Surrogate-model predictions

- monoclinic Nb₂Se₃(101̄) deposited on orthorhombic NaAlF₄(010): estimated r2SCAN+rVV10 (remark: this method failed a lab check: work of separation) work of separation 0.3 J/m²
- I4/mcm Ni2B(110) on P63/m Nb3Se4(10-10): estimated r2SCAN+rVV10 work of separation 2.1 J/m²
- I-42d CuInS2(103) on Pnnm CaCl2(100): estimated r2SCAN+rVV10 work of separation 0.7 J/m²
- tetragonal CuAu(101) deposited on tetragonal Sr₄P₂O(101): estimated r2SCAN+rVV10 (remark: this method failed a lab check: work of separation) work of separation 1.4 J/m²
- Pt-ended PtCoO₂(0001)/Cu(001) interface: estimated r2SCAN+rVV10 (remark: this method has passed no lab check, and failed one on pairs that react) work of separation 5.1 J/m²
- orthorhombic Cu₂SnTe₃(010) deposited on trigonal Te(101̄0): estimated r2SCAN+rVV10 (remark: this method failed a lab check: work of separation) work of separation 0.5 J/m²
- tetragonal Pt₃Ge(211) deposited on cubic TiN(100): estimated r2SCAN+rVV10 work of separation 2.1 J/m²
- rutile IrO₂(101) deposited on fcc Pd(100): estimated r2SCAN+rVV10 work of separation 2.6 J/m²
- tetragonal WSi₂(001) deposited on orthorhombic CuSbS₂(001): estimated r2SCAN+rVV10 (remark: this method failed a lab check: work of separation) work of separation 1.4 J/m²
- P63/mmc Sm(0001) on P21/m PbTi3O7(001): estimated r2SCAN+rVV10 (remark: this method failed a lab check: work of separation) work of separation 3 J/m²
- hexagonal Ti(0001) deposited on rhombohedral SnSb₂Te₄(0001): estimated r2SCAN+rVV10 (remark: this method failed a lab check: work of separation) work of separation 2 J/m²
- fcc Au(100) deposited on orthorhombic BaPd(111): estimated r2SCAN+rVV10 work of separation 2 J/m²
- cubic LaNi₂(100) deposited on hexagonal CdSe(112̄0): estimated r2SCAN+rVV10 (remark: this method failed a lab check: work of separation) work of separation 2.1 J/m²
- orthorhombic Fe₃Al₂Si₄(001) deposited on cubic MgAu(100): estimated r2SCAN+rVV10 work of separation 2.5 J/m²
- Pnma SrRuO3(010) on Fm-3m NiSi2(110): estimated r2SCAN+rVV10 work of separation 2.5 J/m²
- tetragonal Nb₅Te₄(110) deposited on hexagonal PdTe(0001): estimated r2SCAN+rVV10 work of separation 1.2 J/m²
- orthorhombic LaRh(010) deposited on tetragonal Sr₃Ti₂O₇(001): estimated r2SCAN+rVV10 (remark: this method failed a lab check: work of separation) work of separation 1.7 J/m²
- P4/mbm YB4(100) on P-6m2 TaN(10-11): estimated r2SCAN+rVV10 work of separation 3.7 J/m²
- C49 ZrSi₂(021) deposited on tetragonal Hf₂Si(211): estimated r2SCAN+rVV10 work of separation 3.3 J/m²
- Im-3m Nb(110) on Pm-3m HfRu(100): estimated r2SCAN+rVV10 work of separation 5.2 J/m²
- rhombohedral Ni₃S₂(101̄1) deposited on Pu2C3-type Y₂C₃(100): estimated r2SCAN+rVV10 work of separation 2.2 J/m²
- orthorhombic NiSi(111) deposited on marcasite-type CuSe₂(010): estimated r2SCAN+rVV10 work of separation 1.9 J/m²
- β′-NbRu(110) deposited on tetragonal NbPd₃(001): estimated r2SCAN+rVV10 work of separation 5.2 J/m²
- hexagonal NbN(101̄2) deposited on spinel Co₃O₄(100): estimated r2SCAN+rVV10 (remark: this method failed a lab check: work of separation) work of separation 4.8 J/m²
- tetragonal Ni₃P(110) deposited on tetragonal WSi₂(101): estimated r2SCAN+rVV10 work of separation 3.2 J/m²
- cubic V₃Ge(100) deposited on orthorhombic Co₂Si(001): estimated r2SCAN+rVV10 work of separation 4.4 J/m²
- tetragonal Ni₃P(100) deposited on fcc Pd(111): estimated r2SCAN+rVV10 work of separation 3.5 J/m²
- tetragonal V₈N(100) deposited on c-BN(110): estimated r2SCAN+rVV10 (remark: this method failed a lab check: work of separation) work of separation 3.8 J/m²
- P-3m1 Sc2C(0001) on P6/mmm ZrB2(0001): estimated r2SCAN+rVV10 work of separation 6.6 J/m²
- BaO(110)/AgMg(110) interface: estimated r2SCAN+rVV10 (remark: this method failed a lab check: a work of adhesion's change between two substrates) work of separation 1 J/m²
- hexagonal Ti₂GaC(0001) deposited on tetragonal Cu₂HgSiTe₄(103): estimated r2SCAN+rVV10 (remark: this method failed a lab check: work of separation) work of separation 3.1 J/m²
- orthorhombic Cr₃C₂(001) deposited on α2-Ti₃Al(202̄1): estimated r2SCAN+rVV10 work of separation 4.9 J/m²